Machine-learning estimates, not calculations

ML-estimated r2SCAN+rVV10 predicts that Imma BaAg2(112) on Fm-3m Th(111) has a work of separation of 1.64 J m-2. ML-estimated r2SCAN+rVV10 gives Ag (100) grown on Y5Si3 (10-10) a work of separation of 2.2 J m-2.